Machine-learning estimates, not calculations

Ti5Se4 (100) on a titanium monoselenide (10-10) substrate
functional: surrogate r²SCAN+rVV10
interfacial work of separation: 1 J m⁻²

lanthanum copper oxysulfide (102) on a potassium zinc fluoride (100) substrate
functional: surrogate r²SCAN+rVV10
interfacial work of separation: 1.1 J m⁻²

LaMg2 (110) on a cubic germanium telluride (100) substrate
functional: surrogate r²SCAN+rVV10
remark: this method failed a lab check: work of separation
interfacial work of separation: 2.2 J m⁻²

TbMg (111) on an iridium oxide (101) substrate
functional: surrogate r²SCAN+rVV10
interfacial work of separation: 5.3 J m⁻²

Cmcm Hf3AlN(010) on Fm-3m Co2FeAl(110)
functional: surrogate r²SCAN+rVV10
interfacial work of separation: 4.2 J m⁻²

P63/mmc CuS(0001) on F-43m AlP(111)A
functional: surrogate r²SCAN+rVV10
remark: this method failed a lab check: work of separation
interfacial work of separation: 1.3 J m⁻²

Cmc21 Zn2PN3(100) on Fddd RuAl2(101)
functional: surrogate r²SCAN+rVV10
interfacial work of separation: 2 J m⁻²

tetrapalladium sulfide (001) on a rhodium(III) oxide (100) substrate
functional: surrogate r²SCAN+rVV10
remark: this method failed a lab check: work of separation
interfacial work of separation: 2.5 J m⁻²